Sc2Pd2W3Re2 in I4/mmm; ML-r2SCAN meta-GGA; bulk modulus: 215 GPa
La2Mg2SiGe3Au2 in P4mm; ML-r2SCAN meta-GGA; bulk modulus: 80 GPa
Hf5O2 in C2/c; ML-r2SCAN meta-GGA; bulk modulus: 168 GPa
SrCuRuCa6 in P2_1; ML-r2SCAN meta-GGA; bulk modulus: 21.6 GPa
LaCoSn3 in I4mm; ML-r2SCAN meta-GGA; bulk modulus: 79 GPa
Lu3RuO6 in R32; ML-r2SCAN meta-GGA; bulk modulus: 173 GPa
Sr(IO3)2 in P2_1; ML-r2SCAN+rVV10; bulk modulus: 35.4 GPa
ScCr2Al4 in I4/mmm; ML-r2SCAN meta-GGA; bulk modulus: 96 GPa